ML estimates for materials that may not exist

Crystal & Symmetry & Functional & Interband contribution to ε$_{2}$ at 3 eV \\
\hline
Sc5Pd4As4O4Cl2 & I4/mmm & ML-DFT (r2SCAN) & 10.8 \\
BaSr6In6Sn4Au5 & Cmme & ML-DFT (r2SCAN) & 11.6 \\
Sc8GeAl3Se4 & R-3m & ML-DFT (r2SCAN) & 8.8 \\
tetragonal Mn$_{2}$Zn$_{3}$Ga$_{3}$Co$_{4}$Rh$_{6}$ & P4/mmm & ML-DFT (r2SCAN) & 13.7 \\